Crystal, Symmetry, Theory, Electron DOS mass m_de [m0]
Br6Cd2S, P-31m, ML-r2SCAN+rVV10, 2.66
F7MgMoSr, P21/c, ML-r2SCAN+U, 2.67